At the ML-DFT-r2SCAN level, Ti in Ni at 800 K shows an intergranular segregation free energy of -0.4 eV.

At the ML-DFT-r2SCAN level, As dissolved in Ta at 400 K shows an intergranular segregation free energy of -1.4 eV.

According to ML-DFT-r2SCAN, N dissolved in Al at 750 K has an intergranular segregation free energy of -0.3 eV.

According to ML-DFT-r2SCAN, Se dissolved in Ni at 400 K has an intergranular segregation free energy of -1.0 eV.

According to ML-DFT-r2SCAN, Au dissolved in Ti at 600 K has an intergranular segregation free energy of -0.3 eV.

According to ML-DFT-r2SCAN, Sc dissolved in Ti at 800 K has an intergranular segregation free energy of -0.1 eV.

At the ML-DFT-r2SCAN level, In in Cu at 700 K shows an intergranular segregation free energy of -0.5 eV.

At the ML-DFT-r2SCAN level, H dissolved in Al at 550 K shows an intergranular segregation free energy of -0.2 eV.

At the ML-DFT-r2SCAN level, Li dissolved in Ru at 600 K shows an intergranular segregation free energy of -0.5 eV.

At the ML-DFT-r2SCAN level, Zn dissolved in Co (hcp) at 500 K shows an intergranular segregation free energy of -0.1 eV.

According to ML-DFT-r2SCAN, Ge dissolved in W at 900 K has an intergranular segregation free energy of -1.5 eV.

At the ML-DFT-r2SCAN level, C dissolved in Pd at 550 K shows an intergranular segregation free energy of -0.3 eV.

According to ML-DFT-r2SCAN, In dissolved in Ru at 750 K has an intergranular segregation free energy of -0.7 eV.

At the ML-DFT-r2SCAN level, Se dissolved in Cu at 500 K shows an intergranular segregation free energy of -0.8 eV.

According to ML-DFT-r2SCAN, Mg dissolved in Cu at 600 K has an intergranular segregation free energy of -0.5 eV.

According to ML-DFT-r2SCAN, Zr dissolved in Rh at 650 K has an intergranular segregation free energy of -0.6 eV.

At the ML-DFT-r2SCAN level, Cl in Ag at 850 K shows an intergranular segregation free energy of -0.5 eV.

At the ML-DFT-r2SCAN level, O dissolved in Pt at 650 K shows an intergranular segregation free energy of -0.5 eV.

At the ML-DFT-r2SCAN level, Zr dissolved in Al at 900 K shows an intergranular segregation free energy of -0.4 eV.

At the ML-DFT-r2SCAN level, S dissolved in Al at 400 K shows an intergranular segregation free energy of -1.1 eV.

According to ML-DFT-r2SCAN, Zn in Ni at 450 K has an intergranular segregation free energy of -0.2 eV.

According to ML-DFT-r2SCAN, F dissolved in Al at 450 K has an intergranular segregation free energy of -0.8 eV.

At the ML-DFT-r2SCAN level, W dissolved in Pt at 700 K shows an intergranular segregation free energy of 0.0 eV.

At the ML-DFT-r2SCAN level, K in Au at 600 K shows an intergranular segregation free energy of -1.0 eV.